According to ML-DFT (r2SCAN), the (11-20) surface of Ni2Si in P63/mmc has an E<sub>surf</sub> of 1.82 J/m².
At the ML-DFT (r2SCAN) level, TbSmGe<sub>6</sub> in P3, #143 shows a modulus of elasticity in shear of 45.7 GPa.
At the ML-r2SCAN+rVV10 level, Al<sub>2</sub>SnS<sub>4</sub> in Pnna, #52 shows an effective hole mass of 1.14 mₑ.
According to ML-r2SCAN+rVV10 with HSE06 band edges, InN(10-10) on an InGaP<sub>2</sub>(112) [zincblende (110)] substrate has a valence-band offset (InN minus InGaP<sub>2</sub>) of -0.69 eV.